Estimates from a network trained on simulations for possibly hypothetical materials

Calculations on K4ScAlF10 (#63) with ML-r2SCAN shifted to the HSE06 gap yield a refractive index at 589 nm (along c) of 1.4.

Calculations on Sr2ScO3Br (#129) with ML-r2SCAN shifted to the HSE06 gap yield a refractive index at 589 nm (along c) of 1.9.

With ML-r2SCAN+U shifted to the HSE06 gap, we obtain for Ba4RuTaO8 (#65) a refractive index at 589 nm (along c) of 2.2.

With ML-r2SCAN+rVV10 shifted to the HSE06 gap, we obtain for Rb2SrCaBi2 (P-4m2) a refractive index at 589 nm (along c) of 3.3.

With ML-r2SCAN+rVV10 shifted to the HSE06 gap, we obtain for Rb4ScNp3S8 (#166) a refractive index at 589 nm (along c) of 2.2.

Calculations on Cs2RbCoCu3H9 (#8) with ML-r2SCAN shifted to the HSE06 gap yield a refractive index at 589 nm (along c) of 2.1.

With ML-r2SCAN shifted to the HSE06 gap, we obtain for Cs4ZnF6 (#167) a refractive index at 589 nm (along c) of 1.5.

Calculations on SrPdIO6 (#5) with ML-r2SCAN shifted to the HSE06 gap yield a refractive index at 589 nm (along c) of 2.0.